| formula | symmetry | system | theory | remark | (0/+) thermodynamic transition level above the valence band edge [eV] |
|---|---|---|---|---|---|
| Ac3Ga5O12 | Ia-3d, #230 | Ga on the Ac site (GaAc) | ML-HSE | further charges may be stable | 0.9 |
| O10Sc2Se3 | P21/c, #14 | Cl atom occupying an O lattice site (ClO) | ML-DD-RSH-CAM | further charges may be stable | 3.8 |
| Bi2Mg4O9 | P-3c1, #165 | H interstitial (H_i) | ML-DD-RSH-CAM | further charges may be stable | 3.6 |
| AgBaSe3Y | C2, #5 | Y on the Ag site (YAg) | ML-r²SCAN+rVV10 with HSE06 band edges | further charges may be stable | 1.7 |